Task: estimate the ML-r2SCAN+rVV10 result for KHgBr3 (#160).
Answer: rigidity modulus 5.9 GPa

Q: What does ML-r2SCAN+rVV10 give for C8H12FeRbN8 (C2/c)?
A: The rigidity modulus is 6.2 GPa.